# ML estimates for possibly hypothetical materials (not calculations)

We ran ML-hybrid DFT (HSE06) on Hf4Sc3SnCl3O13 in Cm, no. 8 and found that its estimated band gap is 5.1 eV.

When Mg2CdZn2Te5 in C2, no. 5 is calculated with ML-DD-r2SCANH with spin-orbit coupling, the estimated band gap is 2.7 eV.

We ran ML-PBE0 on CsKZr4Sc2O12 in Pm and found that its estimated band gap is 6.1 eV.

We ran ML-hybrid DFT (HSE06) on Sn2TeBr2 in R-3m, no. 166 and found that its estimated band gap is 1.5 eV.

When SrCu4Ag8 in Pm, no. 6 is calculated with ML-hybrid DFT (HSE06), the estimated band gap is 0.0 eV.

We ran ML-hybrid DFT (HSE06) on IH4NiGa2(PO4)3·2H2O in C2/c, no. 15 and found that its estimated band gap is 4.9 eV.

When CsLiGa2Te2Se2 in P21/m, no. 11 is calculated with ML-hybrid DFT (HSE06), the estimated band gap is 2.2 eV.

When Co3CS3 in P21/m is calculated with ML-hybrid DFT (HSE06), the estimated band gap is 0.0 eV.

When NiGeOTe in P4/nmm is calculated with ML-hybrid DFT (HSE06), the estimated band gap is 0.0 eV.

We ran ML-hybrid DFT (HSE06) on FrNp4Tl7O8F16 in P-62m and found that its estimated band gap is 2.3 eV.

We ran ML-hybrid DFT (HSE06) on Y6AuC3 in P21/m and found that its estimated band gap is 0.0 eV.

When Na2LiIrO4 in P2/m, no. 10 is calculated with ML-hybrid DFT (HSE06), the estimated band gap is 1.9 eV.